crystal & space group & system & theory & ionization potential (IP) [eV] \\
\hline
(10$\bar{1}$4)-oriented V$_{2}$Nb$_{2}$BaO$_{11}$ surface & R$\bar{3}$m & from the bulk band edges & ML-DFT-r2SCAN & 8.11 \\